These calculated values have been blurred a little, so none is exact.

Note that the approximate r²SCAN upper bound to the energy barrier for migration in three dimensions for $\mathrm{Sb_{i}}$ migration in hexagonal lanthana (charge state +5) is 2.9 eV.
Turning to Hf migration by the interstitial mechanism in Al2O3 (R-3c, corundum, charge +2), the approximate r²SCAN upper bound to the energy barrier for migration in three dimensions amounts to about 3.51 eV.
System: $\mathrm{In_{i}}$ migration in ordered ferroelectric HZO (charge state +1); functional: approximate r²SCAN; upper limit on E$_{mig}$ for (0 1 0) in-plane diffusion: about 1.1 eV.
Density functional theory with approximate r²SCAN puts the upper bound to the energy barrier for migration in three dimensions for interstitial vanadium diffusion in zircon-type ZrSiO$_4$ (charge state +2, unpaired electrons: 3) at about 3.09 eV.
We consider Ge migration by the interstitial mechanism in InGaZnO4 (P2/m, ordered crystalline, charge +4) (remark: In r2SCAN a form with the displaced host atom further from the guest, or the host further rearranged, lies up to 0.9 eV below the lowest compact form), for which the approximate r²SCAN upper bound to the energy barrier for migration in three dimensions is about 2.79 eV.
Entry for migration of the $\mathrm{N_{C}}$–$\mathrm{v_{C}}$ pair in 4H-silicon carbide (charge state +2, unpaired electrons: 1): approximate r²SCAN upper bound to the energy barrier for migration in three dimensions = 4.36 eV.
In the approximate r²SCAN description of $\mathrm{P_{i}}$ migration in 4H-silicon carbide (charge state -1), the upper bound to the energy barrier for migration in three dimensions is about 1.7 eV.
In approximate r²SCAN, the upper bound to the energy barrier for migration in three dimensions associated with $\mathrm{Cu_{i}}$ migration in ordered zinc blende GaInAs$_2$ (charge state +1) (remark: The lowest form's or the saddle's largest moves, in the smaller cell and then in HSE06, add up to over 0.8 Å, so HSE06's value is less sure) is about 0.13 eV.
For a system consisting of $\mathrm{Ag_{i}}$ migration in orthorhombic yttrium fluoride (charge state +1), the approximate r²SCAN upper bound to the energy barrier for migration in three dimensions is about 1.18 eV.
Within the approximate r²SCAN approximation, the upper bound to the energy barrier for migration in three dimensions for P migration by the interstitial mechanism in TiO2 (P42/mnm, rutile, charge +5) (remark: In r2SCAN a form with the displaced host atom further from the guest, or the host further rearranged, lies up to 0.5 eV below the lowest compact form) takes the value 2.25 eV.
At the approximate r²SCAN level, the upper bound to the energy barrier for migration in three dimensions for Fe migration by the interstitial mechanism in ZrO2 (P21/c, monoclinic, charge 0, unpaired electrons: 2) is about 3.0 eV.
For the upper bound to the energy barrier for migration in three dimensions of $\mathrm{Cl_{i}}$ migration in monoclinic zirconium dioxide (charge state +1) (remark: The r2SCAN search in 96 sites also met a path whose top is at only about 1.2 eV), approximate r²SCAN yields about 2.10 eV.
This section concerns $\mathrm{Sn_{i}}$ migration in monoclinic zirconium dioxide (charge state 0), whose upper bound to the energy barrier for migration in three dimensions in approximate r²SCAN is 2.82 eV.
Evaluating the upper bound to the energy barrier for migration in three dimensions for interstitial vanadium diffusion in rutile germania (charge state +3, unpaired electrons: 2) with approximate r²SCAN gives 1.08 eV.
Within the approximate r²SCAN approximation, the upper limit on E$_{mig}$ for (0 0 1) in-plane diffusion for $\mathrm{Mn_{i}}$ migration in ordered crystalline IGZO (charge state +2, unpaired electrons: 5) (remark: In r2SCAN a form with the displaced host atom further from the guest, or the host further rearranged, lies up to 0.4 eV below the lowest compact form) takes the value 1.23 eV.
The upper bound to the energy barrier for migration in three dimensions for $\mathrm{H_{i}}$ migration in 4H-silicon carbide (charge state +1), according to approximate r²SCAN, is about 0.47 eV.
Modelling O migration by the interstitial mechanism in Si3N4 (P63/m, β-phase, charge -2) with approximate r²SCAN, one finds that the upper bound to the energy barrier for migration in three dimensions is about 2.6 eV.
Method: approximate r²SCAN; property: upper bound to the energy barrier for migration in three dimensions; structure: $\mathrm{Sb_{i}}$ migration in wurtzite aluminum nitride (charge state -1) (remark: r2SCAN's barrier changed by +0.52 eV from the smaller supercell to the larger, so it may not be converged in the cell's size); value: 2.13 eV.
